These calculated values have been blurred a little, so none is exact.

The approximate HSE06 binding energy (positive if they attract) (Fermi level at the valence band's top) for Al on Si's site next to Au on Si's site in diamond cubic Si (Fd-3m) is 1.2 eV.
Based on approximate r2SCAN+rVV10, the work of separation for Pd(111) on top of CaWO4(112) (scheelite type) (remark: this method failed a lab check: a work of adhesion's change between two substrates) is estimated at 0.65 J/m².
Result for the vacancy–vacancy complex (V_O–V_O) in hafnon (HfSiO4), approximate PBE0 level, transition level above valence band (+1/0): about 4.0 eV.
The approximate HSE06 value of the segregation energy (from the interior of AlN) for Mn in place of Al or Ga at the interface of AlN on GaN(0001) (2.85×10¹⁴ per cm²) (remark: a nearly equal site gives another shift) is about 0.0 eV.
If you need the energy relative to the main interface site (as an interstitial, in the interface) for Cl_i at the GaP/Si(001) heterointerface (1.69×10¹⁴ cm⁻²), approximate r2SCAN gives about -0.01 eV.
The table lists the approximate r2SCAN+rVV10 with HSE06 band edges electron barrier for the P63/mmc Cr2AlC(10-10)/F-43m ZnSe(110) contact (remark: this method failed a lab check: a barrier's change between two metals on one substrate) as 0.59 eV.
Result for F-43m ZnTe(110) on P63/mmc Al5C3N(0001), approximate r2SCAN+rVV10 with HSE06 band edges level, valence offset (film less substrate): 0.4 eV.
[approximate HSE06] The segregation energy (from the interior of Ge) for B in place of Ge at the interface of GaAs on Ge(001) (1.55×10¹⁴ per cm²) is -0.1 eV.
Estimated migration barrier (along [0 0 1]) for Br migration by the interstitial mechanism in ZrSiO4 (I41/amd, zircon-type, charge -1) (remark: In r2SCAN a form with the displaced host atom further from the guest, or the host further rearranged, lies up to 1.1 eV below the lowest compact form) (approximate HSE06): 0.27 eV.
Our approximate HSE06 estimate of the transition level above valence band (+2/+1) for the P–S complex (P_Si–S_C) in 4H-SiC (P63mc) is 1.3 eV.
Question: For C on Si's site next to In on Si's site in diamond cubic Si (Fd-3m), what is the binding energy (positive if they attract) (between neutral defects) in approximate HSE06? Answer: 0.55 eV.
The transition level above valence band (-1/-3) that approximate PBE0 assigns to the Al–Ge complex (Al_La–Ge_La) in hexagonal La2O3 is about 4.64 eV.
The table lists the approximate r2SCAN partition energy (inside Ge less inside Si) for the Ge/Si(110) heterojunction with Se on an interfacial Ge or Si site (1.59×10¹⁴ cm⁻²) as about -0.24 eV.
Going by approximate HSE06, the binding energy (positive if they attract) (Fermi level at mid-gap) for the Al–H complex (Al_Si–H_i) in beta-Si3N4 should be 0.81 eV.
Approximate HSE06 predicts the segregation energy (from the interior of GaN) for substitutional As on the N site at the Al0.25Ga0.75N/GaN(0001) interface (2.85×10¹⁴ cm⁻²) to be -0.1 eV.
The approximate HSE06 functional places the segregation energy (from the interior of Ge) for Br_i at the GaAs/Ge(110) heterointerface (1.46×10¹⁴ cm⁻²) (remark: another sort of site lies lower) at -0.35 eV.
